Crystal; Symmetry; Functional; CBM effective mass [m0]
Li4Sr3Bi4; P-1; ML-r2SCAN; 0.39
Cu1 Mn2 O5 Sr1; C2/m, No. 12; ML-r2SCAN; 2.16
Ca1 Dy16 O31 Pt2 Zn1; C2/m, No. 12; ML-r2SCAN; 14.1
Ba2 Bi3 Cr6 N3 O33 Sr4; R3̄m, No. 166; ML-r2SCAN; 13.0
Ca3 O12 Sr1 V4; Pm, No. 6; ML-r2SCAN+U; 1.18
Bi6 Br1 Cs3 F12 S4; P6₃mc, No. 186; ML-r2SCAN; 0.64
Ga2 O6 Zn3; R3m, No. 160; ML-r2SCAN; 0.247
C2 Ni1 O16 Ra4; C2/c, No. 15; ML-r2SCAN+U; 10.9
Rb6PbBr8; R-3; ML-r2SCAN+rVV10; 2.51
Rb₂CO₃ (rubidium carbonate); Pnma, No. 62; ML-r2SCAN; 0.57
F20 Ge5 O6 Sn5; P2/c, No. 13; ML-r2SCAN+rVV10; 1.29
Al2 Mg2 Na1 P1 Te4; P2₁/m, No. 11; ML-r2SCAN; 0.40